Estimates from a network trained on simulations for real and hypothetical materials

Si₃Ge with an a-Al₂Sr₂O₅ overlayer
functional: ML-r2SCAN with hybrid band edges
remark: a learned potential made the glass; this method failed a lab check
barrier height for electrons going from the semiconductor to the insulator: 1.84 eV

CaNiPt₃B [No. 65]
functional: ML-r2SCAN
E_form: -0.64 eV per atom